Throughout this document, values are a machine-learned model's estimates of what the named functional would produce, not calculations or measurements. Some random noise has been added.

The table lists the ML-estimated r²SCAN+rVV10 relaxed adhesion energy (work per area to split the interface, minimized over which surface keeps the impurity) for an interface holding 1.9 atoms/nm² of N between Rh(001) and polar orthorhombic hafnia-type ZrO₂(100) (remark: this method failed a lab check: a work of adhesion's change between two substrates) as about 1.4 J/m2.
For the bulk-to-interface segregation energy for substitutional S at an interface site in the V₅Si₃/Ge(001) stack (remark: an idealized interface), the ML-estimated DFT-r2SCAN value is -3.6 eV.
The ML-estimated DFT-HSE06 prediction for the binding energy (neutral pair from neutral constituents, > 0 is attractive) of Al on Sc's site next to Br on O's site in cubic Sc2O3 (Ia-3) is 1.6 eV.
According to ML-estimated DFT-HSE06, the association energy (energy released on pairing) for neutral defects for the C_{Hf}–Mg_{Hf} center in hafnon (hafnium(IV) silicate) equals 1.9 eV.
Evaluating the relaxed work of adhesion for the Pt(001)-on-Hf-ended SrHfO₃(010) interface carrying 0.44 ML of B (remark: not checked against measurements) with ML-estimated DFT-r2SCAN gives 1.69 J/m2.
Here the Eb (neutral pair from neutral constituents, positive means attraction) for H on Si's site next to interstitial Co in zinc-blende SiGe (F-43m, an ordered alloy) is given by ML-estimated DFT-HSE06 as 2.3 eV.
The segregation energy (best interface site versus semiconductor bulk, negative values favour pile-up) for In occupying one Si site at the junction of CoSi and Si(110) (remark: an idealized interface), according to ML-estimated DFT-r2SCAN, is about -1.40 eV.
The ML-estimated r²SCAN+rVV10 data give the work of separation (relaxed, with the impurity staying on whichever surface gives the lower energy) for Y₂SiO₅(1̄11) covered first with C impurities at 4.0e14 cm⁻² and then with Au(001) (remark: this method failed a lab check: a work of adhesion's change between two substrates) as about 0.5 J/m2.
